Calculated results with some random noise added

Calculations on the Cl_O-v_O complex in monoclinic zirconium(IV) oxide [P21/c, monoclinic] with approximate HSE06 (remark: Cl_O–v_O(+5) may not be converged) yield a transition level (5+/3+) above Ev of -0.36 eV. Calculations on the Y_Hf-H_i complex in hafnium(IV) oxide [Pca21, orthorhombic] with approximate HSE06 yield a donor level (+/0) above Ev of 0.87 eV.